Sr3Sn8B3Pd2Pt12 (P-31m, trigonal) was studied in ML-r²SCAN, where its ΔH_f equals -0.62 eV atom⁻¹.
Within ML-r²SCAN, the (101) facet of Th2Sn3Te2S5O8 (Pnma, orthorhombic) (from the bulk band edges) is found to have an ionisation energy of 5.43 eV.
cubic CoSi2(111) on a rhombohedral AlF3(0001) substrate was studied in ML-r2SCAN+rVV10 with HSE06 band edges (remark: this method failed a lab check), where its Schottky barrier Φ_n equals 3.56 eV.
Within ML-r²SCAN, the (101) surface of Mn3Rh2Zn (P4/mmm) is found to have a WF of 4.03 eV.
Within ML-r2SCAN with hybrid band edges, a film of amorphous Ge0.6Ca0.4O1.6 on 4H-SiC (remark: a learned potential made the glass; this method failed a lab check) is found to have a conduction-band offset ΔE_c (Ge0.6Ca0.4O1.6 relative to 4H-SiC) of 0.04 eV.
Within ML-r²SCAN, Li3BaSrPN4 (P21, monoclinic) (remark: without LO-TO splitting) is found to have a highest Γ-point phonon frequency of 860 cm^-1.
Within ML-r²SCAN, LaMg9Ir3 (C2/m, monoclinic) is found to have a plasma energy ħω_p of 3.47 eV.
Within ML-r²SCAN, La2FeAu4Ge2 (Cmmm, orthorhombic) is found to have a predicted bandgap energy of 0.00 eV.
Within ML-r²SCAN, ordered Hf0.125Zr0.125Ti0.75O2 (P21, monoclinic) is found to have a conduction-band effective mass of 5.1 mₑ.
Within ML-HSE06, C on O's site in AgGaO2 (R-3m) (remark: further charges may be stable) is found to have a transition level ε(-1/0) measured from the VBM of 1.68 eV.
Within ML-r²SCAN, the (100) facet of ScMg2Sn (I4/mmm, tetragonal) is found to have a WF of 3.83 eV.
Within ML-r2SCAN+rVV10, ordered InGaTe1.5Se1.5 (C2, monoclinic) (calculated at 300 K) is found to have an isotopically pure lattice thermal conductivity of 2.51 W/m-K.